Machine-learning estimates for known or invented materials (not simulated directly):

We ran ML-r²SCAN+U shifted to the HSE06 gap on Ni₂Sb₂O₇ in C2/m and found that its estimated energy difference ΔE (absorption onset minus band gap) is 0.55 eV.